Approximate values from a learned model for real and hypothetical materials (not first-principles results):

[ML-DFT-r2SCAN] cubic Fe4SnY (F-43m, cubic): formation energy = -0.03 eV atom⁻¹
[ML-DFT-r2SCAN] Zn2AlO2N (Cc), (010) surface: surface energy per unit area = 1.60 J m-2
[ML-r2SCAN+rVV10] orthorhombic P4O6 (phosphorus(III) oxide) (Cmcm, orthorhombic): estimated bandgap energy = 3.88 eV
[ML-r2SCAN+rVV10 with HSE06 band edges] monoclinic ordered ZnTe0.5Se0.5 (Cm, monoclinic), substitutional N on the Te site (N_Te), growth conditions most conducive to defect formation (remark: further charges may be stable): formation energy with the Fermi level at midgap = 1.56 eV
[ML-DFT-r2SCAN] Mn2ZnTe3Pd51 (P4/mmm): plasma frequency ωp = 3.66 eV
[ML-DFT-r2SCAN] monoclinic LuTaO4 (lutetium orthotantalate) (C2/m, monoclinic), T/K = 300: isotopically pure κph = 7.0 W/(m K)
[ML-DFT-r2SCAN] Sm2ScCoNiSi3 (Cmc21) (remark: 4f levels left out): estimated bandgap energy = 0.00 eV
[ML-DFT-r2SCAN] triclinic Cr13Mo13Nb2W2 (P-1, triclinic): plasma frequency ωp = 4.18 eV